# A fitted model's guesses for materials that may not exist

| crystal | space group | case | functional | remark | result |
|---|---|---|---|---|---|
| Ho2 O2 S1(112) surface | I4/mmm | - | ML-r²SCAN | 4f levels left out | ionization potential 4.65 eV |
| BaAg2W3Se2S7 | Pmc21 | - | ML-r²SCAN | - | me* 1.27 m₀ |
| B2 Hf1 V2 | I4/mmm | - | ML-r²SCAN | - | ρ(300 K) 13.6 μΩ·cm |
| Er2Pt/InAlP2 (001) contact | - | - | ML-r²SCAN | - | specific interfacial energy -0.98 J/m^2 |
| 1L-BiOI on a graphite electrode | - | - | ML-r2SCAN+rVV10 | - | work of adhesion W_adh for rigid separation 0.26 J/m^2 |
| film of ScAlN2 (110) [Pmc2_1] [wurtzite (10-10)] on SrNbO3 (100) [Pnma] | - | - | ML-r2SCAN+rVV10 | this method failed a lab check | work of separation 2.11 J/m^2 |
| BL NiAl2S4 | - | - | ML-r2SCAN+rVV10 | this method failed a lab check | work of separation 0.273 J/m^2 |
| ZnIn2O4 | Fd-3m | - | ML-r²SCAN | - | E_f -1.74 eV per atom |
| Ca3Cu2 | R-3 | - | ML-r²SCAN | - | E_f -0.06 eV per atom |
| Nb2O5 (100) [C2/c] with a Mo3Ge (110) [Pm-3n] overlayer | - | - | ML-r2SCAN+rVV10 with HSE06 band edges | this method failed a lab check | Schottky barrier height for electrons 0.38 eV |
| GaAs1−xPx (x = 0.1875)/GaAs1−xPx (x = 0.6875) interface, (001) orientation, at the in-plane lattice constant of AlAs0.875Sb0.125 | - | - | ML-HSE06 + spin-orbit coupling | this method failed a lab check | valence band offset of GaAs0.8125P0.1875 with respect to GaAs0.3125P0.6875 0.11 eV |
| Ca3 Ge1 Pd2 Rh6 Sb4 | P-3m1 | - | ML-r²SCAN | - | shear modulus G 35.9 GPa |
| glassy Si–W–Sc–O–N (16.6 at.% Si, 14.5 at.% W, 3.5 at.% Sc, 32.7 at.% O and 32.7 at.% N) | - | - | ML-r²SCAN | a learned potential made the glass | static relative permittivity 11.8 |
| Ag (111) in contact with zinc blende-structured SiC (110) | - | - | ML-r2SCAN+rVV10 | this method failed a lab check | work of separation 1.87 J/m^2 |
| Bi3 In1 O6 | R-3 | - | ML-r²SCAN | - | mean κ_lat at 300 K with no phonon–isotope scattering (r2SCAN phonon BTE) 2.23 W/m-K |
| Ca2 Cs2 Hf1 Nb2 O10 | P2_1/c | - | ML-r²SCAN | - | effective mass of a hole (m*h) 5.5 m₀ |
| La in Mo at 600 K | - | - | ML-r²SCAN | - | free energy of grain boundary segregation -2.16 eV |
| amorphous Ta74Al18La8 oxide | - | - | ML-r²SCAN | a learned potential made the glass | energy of formation (E_form) -3.01 eV per atom |
| Ca1 Ge2 Ir3 Zn3 | P2_1/m | - | ML-r²SCAN | - | shear modulus G 52 GPa |
| O48 Sn1 Sr7 V16 | R3 | - | ML-r2SCAN+U | - | E_f -2.65 eV per atom |
| BL AgTe3 | - | - | ML-r2SCAN+rVV10 | this method failed a lab check | work of separation 0.454 J/m^2 |
| Sr3NiO4 | Pmmm | - | ML-r²SCAN | - | shear modulus G 64 GPa |
| F3 Sr1 | C2/m | point defect Ge_F | ML-DD-RSH-CAM | further charges may be stable | acceptor ionization energy (-/0) 5.58 eV |
| film of NiB (010) [Cmcm] on LaP (100) [Fm-3m] | - | - | ML-r2SCAN+rVV10 | this method failed a lab check | work of separation 1.61 J/m^2 |